Output of a DFT surrogate for materials that may not exist

Task: estimate the ML-r2SCAN+rVV10 result for rhombohedral Al2O3 (01-12) grown on trigonal PtS2 (0001) (remark: this method failed a lab check).
Answer: work of separation 0.5 J/m²

Q: What does ML-r2SCAN with HSE06 band edges give for Pt2Sn3 on SiGe(001) (remark: this method failed a lab check)?
A: The electron barrier is 0.8 eV.

Task: estimate the ML-HSE06 result for the (001) face of MgSc2O4 [Cmcm] (from the bulk band edges).
Answer: ionization energy 7.2 eV

Task: estimate the ML-r2SCAN result for the (10-13) face of La3Sb2Te [P-3m1].
Answer: surface energy 0.7 J/m²

Task: estimate the ML-r2SCAN result for CaSmMgVO6 [Pc].
Answer: bulk modulus 166 GPa

Q: What does ML-r2SCAN give for Ca6Zn3Si6MoO24 [C2/c]?
A: The shear modulus is 44 GPa.

Q: What does ML-r2SCAN give for amorphous (La2O3)0.569(ZrO2)0.195(TiO2)0.179(Sc2O3)0.057 (remark: a learned potential made the glass)?
A: The static dielectric constant is 25.

Task: estimate the ML-r2SCAN+rVV10 result for P6/mmm YSi2(10-11) on R-3m Tl2O(0001) (remark: this method failed a lab check).
Answer: work of separation 0.5 J/m²

Q: What does ML-r2SCAN, quasi-harmonic to first order give for V4Ag3Al4C2 [P-3m1]?
A: The mean linear thermal expansion at 300 K by r2SCAN is 12 10⁻⁶/K.

Q: What does ML-HSE06 + spin-orbit coupling give for the junction between GaAs and In0.375Al0.625As0.375Sb0.625, strained to InP (001) (remark: this method failed a lab check)?
A: The electron barrier from the first layer into the second is 0.7 eV.

Task: estimate the ML-r2SCAN on a learned potential's paths result for O vacancy hopping in GaAlO3 [R32] (ion charge: -2, path: the easiest).
Answer: migration barrier 1.6 eV

Task: estimate the ML-r2SCAN result for an YPt3/CdSe (10-10) Schottky junction.
Answer: interface energy 0.3 J/m²

Task: estimate the ML-r2SCAN+rVV10 result for K3RbCa4Ag4Cl4F12 [Pc].
Answer: electron effective mass 0.6 electron masses

Task: estimate the ML-HSE06 result for InMoO4F [C2/m].
Answer: electronic permittivity 2.8

Task: estimate the ML-HSE06 + spin-orbit coupling result for the junction between In0.8125Al0.1875As0.5P0.5 and InP0.875As0.125, strained to GaAs0.5625Sb0.4375 (001) (remark: this method failed a lab check).
Answer: electron barrier from the first layer into the second -0.1 eV

Task: estimate the ML model of a dielectric-dependent hybrid + spin-orbit coupling result for the junction between PbTi0.5Zr0.5O3 and SrSnO3, strained to LaGaO3 (001) (remark: this method failed a lab check).
Answer: electron barrier from the first layer into the second -0.1 eV